Rough figures, taken from calculations and perturbed at random

SiC in P63mc, diffusing Cl interstitials, q = +1, 4H
functional: approximate r2SCAN
hopping barrier for long-range diffusion (within the (0 0 1) plane): 1.74 eV